Values estimated by a neural network (not first-principles results):

When aluminum arsenide (110) on an orthorhombic perovskite barium titanate (010) substrate is calculated with ML-r²SCAN+rVV10, the interface dipole is 1.90 eV.
We ran ML-r²SCAN+rVV10 on monoclinic gallium oxide (100) on a RbLuO$_{2}$(0001) substrate, lattice match 2 and found that its interface dipole is 2.29 eV.